Task: estimate the ML-HSE result for the (110) surface of SrMg2O3 (space group Pmmn) (from the bulk band edges).
Answer: ionization potential (IP) 5.2 eV

Q: What does ML-r2SCAN with HSE06's shift give for amorphous germanium barium oxynitride (Ge0.83Ba0.17O1.331N0.333) (remark: a learned potential made the glass; this method failed a lab check)?
A: The estimated Tauc gap is 3.8 eV.

Q: What does ML-r²SCAN give for Ba2CaSO6 (space group Fm-3m) (at 300 K)?
A: The monoisotopic lattice thermal conductivity is 7 W/(m K).

Q: What does ML-r²SCAN give for Ba3CaSi2S6F4 (space group C2/m)?
A: The average electron effective mass is 1.0 m₀.

Q: What does ML-r²SCAN give for CaNa2O4 (space group I41/a) (calculated at 300 K)?
A: The monoisotopic lattice thermal conductivity is 4 W/(m K).

Q: What does ML-r²SCAN give for Mn2Fe4Y2C (space group P4/mmm)?
A: The plasma frequency is 2.5 eV.

Task: estimate the ML-r2SCAN+rVV10 with HSE06 band edges result for the Fm-3m Al(100)/Pmn21 Cu2HgSiSe4(010) contact (remark: this method failed a lab check).
Answer: Schottky barrier to the conduction band 0.0 eV

Q: What does ML-r²SCAN give for the (201) surface of Zr3ZnIn3Cu3B4S16 (space group P-1)?
A: The ionization potential (IP) is 5.4 eV.

Q: What does ML-HSE06 with spin–orbit coupling give for GaAs0.75Sb0.25/AlAs0.75Sb0.25 on GaAs0.75P0.25(001) (remark: this method failed a lab check)?
A: The hole barrier from the first layer into the second layer is 0.5 eV.

Task: estimate the ML-r²SCAN result for Li3Y2AcS6 (space group C2/m).
Answer: estimated band gap Eg 2.5 eV

Q: What does ML-DD-r2SCANH give for Mg3Ga2Si6O18 (space group Cccm)?
A: The estimated band gap Eg is 9.0 eV.

Task: estimate the ML-r2SCAN+rVV10 result for Cs2PoI6 (space group P-1) (calculated at 300 K).
Answer: monoisotopic lattice thermal conductivity 0.27 W/(m K)